Estimated by a model fitted to DFT

ScPt$_{3}$ (100) with a Co$_{2}$MnGe (111) overlayer was studied in surrogate r2SCAN+rVV10, where its work of interfacial separation equals 4.51 J/m^2.